Estimated by a model fitted to DFT

| Crystal | Functional | Remark | W_sep [J/m^2] |
|---|---|---|---|
| Pm-3m MgPd(110) on Fm-3m TbAs(100) | ML-r²SCAN+rVV10 | - | 1.5 |
| film of Ni3S2(01-12) on MoO3(100) | ML-r²SCAN+rVV10 | this method failed a lab check: work of separation | 1.5 |
| film of Sc3InN(100) on PrMg2(100) | ML-r²SCAN+rVV10 | - | 2.2 |
| film of TiAl3(001) on MgGeN2(010) | ML-r²SCAN+rVV10 | this method failed a lab check: work of separation | 2.8 |
| I41/amd Mo2N(101) on Fm-3m Rb2Se(111) | ML-r²SCAN+rVV10 | this method failed a lab check: work of separation | 0.5 |
| film of Pd20Te7(01-12) on LaSF(001) | ML-r²SCAN+rVV10 | this method failed a lab check: work of separation | 1 |
| P63/mmc Ti2AlC(0001) on Cmc21 HfGeTe4(010) | ML-r²SCAN+rVV10 | this method failed a lab check: work of separation | 2.7 |
| Al(001) on TeO2(101) (paratellurite structure) | ML-r²SCAN+rVV10 | this method failed a lab check: a work of adhesion's change between two substrates | 1.8 |
| film of YH2(110) on TiRu(110) | ML-r²SCAN+rVV10 | - | 2.2 |
| film of BaAg5(0001) on Ni(111) | ML-r²SCAN+rVV10 | - | 2.5 |
| film of FeNi(001) on LaPb3(111) | ML-r²SCAN+rVV10 | - | 2.1 |
| film of Mo5Ge3(110) on Nb(110) | ML-r²SCAN+rVV10 | - | 4.2 |
| film of InTe(111) on LuMg(111) | ML-r²SCAN+rVV10 | - | 2.7 |
| film of ScN(100) on ScNbO4(010) | ML-r²SCAN+rVV10 | - | 1.1 |
| Pm-3n Mo3Ge(100) on I4/mmm Pa(110) | ML-r²SCAN+rVV10 | - | 4.3 |
| film of HoHg(110) on YRh2(100) | ML-r²SCAN+rVV10 | - | 3.1 |
| film of Pt(100) on Mo3Ga(110) | ML-r²SCAN+rVV10 | - | 5.7 |
| film of FeCo(110) on AlGaAs2(100) [zincblende (110)] | ML-r²SCAN+rVV10 | this method failed a lab check: work of separation | 2.5 |
| YF3(111)–Mg(0001) interface | ML-r²SCAN+rVV10 | this method failed a lab check: a work of adhesion's change between two substrates | 0.5 |
| tetragonal zirconia-type ZrO2(101)–CuZn(110) interface | ML-r²SCAN+rVV10 | this method failed a lab check: a work of adhesion's change between two substrates | 0.7 |
| TiC(001)–Au(111) interface | ML-r²SCAN+rVV10 | this method has passed no lab check, and failed one on pairs that react | 1.8 |
| film of TaMoN(001) on Mo3Al2C(100) | ML-r²SCAN+rVV10 | - | 2.8 |
| film of Hf2S(0001) on V2C(010) | ML-r²SCAN+rVV10 | - | 4.8 |
| film of TiN(100) on NiAs(10-11) | ML-r²SCAN+rVV10 | - | 1.9 |
| film of Ni2In3(10-10) on YB12(111) | ML-r²SCAN+rVV10 | - | 3.4 |
| film of VRh3(111) on Pr(0001) | ML-r²SCAN+rVV10 | - | 3.5 |
| film of Zn2V2O7(021) on Ag2BaGeS4(110) | ML-r²SCAN+rVV10 | - | 0.8 |
| Pm-3n V3Sb(110) on Cmcm TiSi2(021) | ML-r²SCAN+rVV10 | - | 4.8 |
| B-terminated HfB2(0001)–Pt3Sn(111) interface | ML-r²SCAN+rVV10 | this method has passed no lab check, and failed one on pairs that react | 3.5 |
| film of W5Si3(110) on WN(0001) | ML-r²SCAN+rVV10 | - | 6 |
| film of Ba2ZrS4(101) on CrSBr(001) | ML-r²SCAN+rVV10 | - | 0.3 |
| film of TaNi2(110) on cubic La(100) | ML-r²SCAN+rVV10 | - | 3.1 |